Machine-learning estimates, not calculations

formula; functional; remark; work of separation [J/m²]
LaSF(001) (P4/nmm)/FeP2(101) (Pnnm); estimated r2SCAN+rVV10; -; 1.2
TaO2(110) (P42/mnm)/ZnTe(110) (F-43m); estimated r2SCAN+rVV10; this method failed a lab check: work of separation; 0.6